Neural-network predictions for real and hypothetical materials (not simulated directly):

[ML-r²SCAN+rVV10] W(110) (Im3̄m) with a Ti₂GaC(0001) (P6₃/mmc) overlayer: contact potential = -0.22 eV
[ML-r²SCAN+rVV10] NdGa₂(101̄2) (P6/mmm) with a LaRh(010) (Cmcm) overlayer: contact potential = -1.10 eV
[ML-r²SCAN+rVV10] MoGe₂(001) (Pnma) with a Nb₅Si₃(101) (I4/mcm) overlayer: contact potential = -0.38 eV
[ML-r²SCAN+rVV10] MgAu(111) (Pm3̄m) with a NdSe(100) (Fm3̄m) overlayer: contact potential = -1.76 eV
[ML-r²SCAN+rVV10] TiN(100) (Fm3̄m) with a Zr₂Si(001) (I4/mcm) overlayer, coincidence cell 2: contact potential = 1.36 eV
[ML-r²SCAN+rVV10] Cmcm Pd3S(001) on P63/mmc Hf(0001): contact potential = 0.13 eV
[ML-r²SCAN+rVV10] NiGe(001) (Pnma) with a Co(100) (Fm3̄m) overlayer, coincidence cell 3: contact potential = -0.08 eV
[ML-r²SCAN+rVV10] HoAs(100) (Fm3̄m) with a MoB(001) (I4₁/amd) overlayer: contact potential = 0.66 eV
[ML-r²SCAN+rVV10] MoP₂(111) (Cmc2₁) with a NbO(100) (Pm3̄m) overlayer: contact potential = -1.62 eV
[ML-r²SCAN+rVV10] TiSi₂(010) (Cmcm) with a BaNb₇O₉(001) (P4/mmm) overlayer: contact potential = -0.82 eV
[ML-r²SCAN+rVV10] Pm-3n Mo3Ga(100) on P63/mmc NiAs(10-10): contact potential = -0.91 eV
[ML-r²SCAN+rVV10] MoO₂(100) (P4₂/mnm) with a Sn(110) (I4₁/amd) overlayer, coincidence cell 2: contact potential = -1.75 eV
[ML-r²SCAN+rVV10] Ag₃Sn(100) (Pmmn) with a Mo₂N(001) (I4₁/amd) overlayer: contact potential = -0.84 eV
[ML-r²SCAN+rVV10] Fm-3m ScSe(100) on P21/m Ta2Se3(10-1), fit 2: contact potential = -1.45 eV
[ML-r²SCAN+rVV10] Fm-3m Rh(100) on Cmcm TiSi2(001), fit 4: contact potential = 0.61 eV
[ML-r²SCAN+rVV10] CoSi₂(111) (Fm3̄m) with an IrO₂(110) (P4₂/mnm) overlayer, coincidence cell 2: contact potential = 0.83 eV